Surrogate-model predictions

surrogate r2SCAN+rVV10 predicts that P-6m2 MoC(11-20) on Pm-3m HfIr3(111) has an ideal work of separation of 5.39 J/m2.
surrogate r2SCAN+rVV10 gives the cubic RbCl(100)/half-Heusler HoNiSb(110) interface an ideal work of separation of 0.52 J/m2.
surrogate r2SCAN+rVV10 gives the cubic Na2Se(111)/hexagonal CdSe(10-10) interface an ideal work of separation of 0.41 J/m2.
surrogate r2SCAN+rVV10 predicts that F-43m NbRuSb(100) on F-43m BeS(110) has an ideal work of separation of 0.83 J/m2.
surrogate r2SCAN+rVV10 predicts that Rh(001)/Mo-ended CuAl2-type Mo2B(001) (remark: this method has passed no lab check, and failed one on pairs that react) has an ideal work of separation of 6.13 J/m2.
surrogate r2SCAN+rVV10 predicts that the CsCl-type YbIn(110)/rutile RuO2(110) interface has an ideal work of separation of 3.26 J/m2.
surrogate r2SCAN+rVV10 gives the hexagonal Mg(0001)/SiO2(110) (I-42d) interface (remark: this method failed a lab check: work of separation) an ideal work of separation of 1.78 J/m2.
surrogate r2SCAN+rVV10 predicts that the hexagonal NbN(10-10)/orthorhombic CoGe2(111) interface has an ideal work of separation of 1.45 J/m2.
surrogate r2SCAN+rVV10 predicts that the cubic ZrRu(100)/cubic Ir(111) interface has an ideal work of separation of 5.42 J/m2.
surrogate r2SCAN+rVV10 gives the CaCu5-type YCo5(0001)/rhombohedral Bi3Se4(0001) interface an ideal work of separation of 2.28 J/m2.
surrogate r2SCAN+rVV10 predicts that the orthorhombic YF3(010)/orthorhombic LaCrO3(001) interface has an ideal work of separation of 1.25 J/m2.
surrogate r2SCAN+rVV10 gives the rock-salt HoS(100)/fcc Ag(100) interface an ideal work of separation of 1.41 J/m2.
surrogate r2SCAN+rVV10 predicts that Ir(111)/rock salt-type HfN(110) (remark: this method has passed no lab check, and failed one on pairs that react) has an ideal work of separation of 4.26 J/m2.
surrogate r2SCAN+rVV10 gives the rhombohedral NaNO3(10-14)/orthorhombic Sr2Ge(010) interface an ideal work of separation of 0.88 J/m2.
surrogate r2SCAN+rVV10 predicts that Fm-3m Co2MnSi(111) on P63/mmc Mo2GaC(0001) has an ideal work of separation of 4.98 J/m2.
surrogate r2SCAN+rVV10 gives the bcc Na(100)/orthorhombic ZrGe2(010) interface an ideal work of separation of 1.36 J/m2.